Estimates, from a fitted model

For each compound: ML-estimated Debye temperature [K]; ML-estimated melting point [K]; ML-estimated thermal conductivity [W/(m K)]; ML-estimated enthalpy of formation [eV per atom]; ML-estimated compression modulus [GPa]
Nb6GdIn6, 294 1711 13.8 -0.23 120
ErGa4Co, 345 1236 26.9 -0.49 102
KHfBi, 160 1418 3.01 -0.41 33.2
K6ZnSe4, 197 1103 1.25 -1.30 21.5
Na0.0005Bi2Cu0.0095Te3, 160 849 1.47 -0.16 33.5
Ti3In0.7Ge0.3 (P63/mmc, no. 194), 362 1671 2.98 -0.30 112
Ti5P4, 546 2120 12.2 -1.24 151
tellane, 136 335 4.76 0.10 8.0
Ba3ZnPtO6, 324 1752 1.26 -2.24 112
YTi6Sn6, 372 1730 6.0 -0.52 104
LaSnCo, 247 1478 2.21 -0.55 71
Pd7Rh, 290 1706 60 0.01 194
SrZnCo, 200 901 8.6 -0.06 40.1
CaPPd, 303 1553 19.6 -1.09 89
Eu2Os3Ru2Se13, 218 1374 2.54 -0.72 77
SmV2LaO8 (I41/amd, no. 141), 378 1974 5.9 -3.16 110